Formula; Symmetry; Case; Method; Remark; Result
ScGaTeO6; #149; -; ML-r2SCAN meta-GGA; -; m_e* 0.6 m₀
zircon-type holmium arsenate; -; -; ML-r2SCAN meta-GGA; 4f levels left out; predicted E_gap 4.9 eV
Zr8CN2; #12; (40-1) surface plane; ML-r2SCAN meta-GGA; -; surface formation energy 1.9 J/m^2
Ti2Pd in contact with Cd2SeTe (110); -; -; ML-r2SCAN meta-GGA; -; γ_int 0.3 J/m^2
a-ZrO2-Al2O3-Ta2O5 (19.9 mol% Al2O3 and 12.6 mol% Ta2O5, balance ZrO2); -; -; ML-r²SCAN+rVV10; a learned potential made the glass; material density 5.6 g cm⁻³
Mn2SnGe; P-6m2; (11-22) surface; ML-r2SCAN meta-GGA; -; work function Φ 4.3 eV
single-layer ZrS2 in contact with ZrSiTe; -; -; ML-r²SCAN+rVV10; -; work of separation without relaxation 0.3 J/m^2
C12H8F2O4Se; #4; -; ML-r²SCAN+rVV10; -; m_e* 6 m₀
B12Fe22Ta14Zr52 metallic glass; -; -; ML-r2SCAN meta-GGA; a learned potential made the glass; formation energy E_f 0.0 eV/atom
MgMoO4; C2/c; -; ML-r2SCAN meta-GGA; -; r2SCAN electronic dielectric constant 3.9
InZn2AgTe4; #121; silver-site palladium, under the most favorable growth conditions for the defect; ML-r²SCAN+rVV10 with HSE06 band edges; further charges may be stable; ΔH_f (E_F = E_VBM + E_g/2) 1.0 eV
Au (111) coating on TiC (001) (rock salt type); -; -; ML-r²SCAN+rVV10; this method failed a lab check; work of separation 1.8 J/m^2